A fitted model's guesses (not calculations):

Compound  Space group  Functional  Estimated band gap Eg [eV]
Si12H12Cu2P8  P21/c  ML-HSE06  2.46